Neural-network predictions for known or invented materials:

Compound, Space group, System, Theory, Remark, Result
Rb₂Sr₂Ge₃, Cmcm, -, ML-PBEsol, -, modulus of elasticity in shear 11.7 GPa
BaB₄S₇, P1, -, ML-r2SCAN0, -, electronic dielectric constant 5.34
PbI₂ monolayer/Ru(112̄0), -, -, ML-r2SCAN+rVV10 with HSE06 band edges, this method failed a lab check, n-type SBH 0.65 eV
Ag₈Ga₇VO₁₆, R3̄m, (0001)-oriented surface, ML-r²SCAN, -, surface energy per unit area 0.99 J/m²
Mg₃Ag₂Al₄, C2/m, -, ML-PBEsol, -, modulus of elasticity in shear 28.1 GPa
Ba₃PdP₄, Immm, (100)-oriented surface, ML-r²SCAN, -, workfunction 3.06 eV
β-Al0.5Ga1.5O3/β-Al0.75In0.25GaO3 on β-Ga2O3(001), -, -, an ML model of a dielectric-dependent hybrid with spin–orbit coupling, this method failed a lab check, CBO (second layer relative to the first layer) 0.05 eV
"melt-quenched amorphous Ge–Si–As (38 at.% Ge, 20 at.% Si and 42 at.% As)", -, -, ML-r2SCAN+D3, a learned potential made the glass, predicted electronic gap not counting tail states 1.43 eV
MnSi₂B₂O₈, Pnma, -, ML-r2SCAN+U, -, mh 26.7 m0
Mn₄Co₈Ge₃F, Pm3̄m, -, ML-r²SCAN, -, predicted bandgap 0.00 eV
Rh solute in Cu at 750 K, -, -, ML-r²SCAN, -, free energy of grain boundary segregation -0.13 eV
Cs2KBi3Se6, P-1, -, ML-r2SCAN and r2SCAN+rVV10, -, electronic dielectric constant 7.39